Estimated by a model fitted to DFT

[ML-estimated r²SCAN+rVV10] YSb(100)/LiZn(111) stack: work of separation = 0.8 J/m²
[ML-estimated r²SCAN+rVV10] ZrTe5(010)/Ta(111) stack: work of separation = 2.2 J/m²
[ML-estimated r²SCAN+rVV10] Pnnm CuSe2(101) on C2/m Ga2O3(100) (remark: this method failed a lab check: work of separation): work of separation = 0.3 J/m²
[ML-estimated r²SCAN+rVV10] YbIn(100)/LaZn(111) stack: work of separation = 2.2 J/m²
[ML-estimated r²SCAN+rVV10] VTc(110)/FePd(101) stack: work of separation = 4.1 J/m²
[ML-estimated r²SCAN+rVV10] Al3Sc(111) on N-ended TaN(11−21) (ε-TaN structure) (remark: this method has passed no lab check, and failed one on pairs that react): work of separation = 2.6 J/m²
[ML-estimated r²SCAN+rVV10] Pbcn W2C(101) on P6/mmm ThNi2(0001): work of separation = 4.7 J/m²
[ML-estimated r²SCAN+rVV10] Nb4AlC3(0001)/LaCu2(0001) stack: work of separation = 3.7 J/m²
[ML-estimated r²SCAN+rVV10] Sn(101)/Li(110) stack: work of separation = 1.6 J/m²
[ML-estimated r²SCAN+rVV10] PaN(100)/AgAlTe2(110) stack (remark: this method failed a lab check: work of separation): work of separation = 1.3 J/m²
[ML-estimated r²SCAN+rVV10] CuPd(110) on BaWO4(101) (scheelite structure) (remark: this method failed a lab check: a work of adhesion's change between two substrates): work of separation = 0.6 J/m²
[ML-estimated r²SCAN+rVV10] F-43m AlP(100) on Cmcm La3TaO7(100): work of separation = 2 J/m²
[ML-estimated r²SCAN+rVV10] NbO(100)/PtTe2(0001) stack: work of separation = 1.6 J/m²
[ML-estimated r²SCAN+rVV10] ThRh3(110)/Pt2Si3(10-10) stack: work of separation = 4.4 J/m²
[ML-estimated r²SCAN+rVV10] ThNiSn(110)/Ag2MoO4(110) stack: work of separation = 2.4 J/m²
[ML-estimated r²SCAN+rVV10] Co2FeSi(110)/tetragonal BaTiO3(100) stack (remark: this method failed a lab check: work of separation): work of separation = 1.9 J/m²
[ML-estimated r²SCAN+rVV10] Mo2N(100)/Ni2In3(10-10) stack: work of separation = 2.6 J/m²
[ML-estimated r²SCAN+rVV10] HfRu(100)/Cu2ZnSnSe4(100) stack (remark: this method failed a lab check: work of separation): work of separation = 2.7 J/m²
[ML-estimated r²SCAN+rVV10] Sr(001)–lithiophosphate-type Li3PO4(010) interface (remark: this method failed a lab check: a work of adhesion's change between two substrates): work of separation = 0.4 J/m²
[ML-estimated r²SCAN+rVV10] HfB2(10-11)/SrTa2O6(100) stack (remark: this method failed a lab check: work of separation): work of separation = 1.2 J/m²
[ML-estimated r²SCAN+rVV10] Ta2C(0001)/NdPt2(100) stack: work of separation = 4.3 J/m²
[ML-estimated r²SCAN+rVV10] Nb(110)–TaN(11−20) (ε-TaN type) interface (remark: this method has passed no lab check, and failed one on pairs that react): work of separation = 3.9 J/m²
[ML-estimated r²SCAN+rVV10] Sr2NI(0001)/Ag2BaSnSe4(010) stack: work of separation = 0.7 J/m²
[ML-estimated r²SCAN+rVV10] CuAu(101)/NdHg(110) stack: work of separation = 2.3 J/m²